Estimates, from a fitted model

Nominal ML-estimated formation enthalpy of TlSe2: -0.19 eV atom⁻¹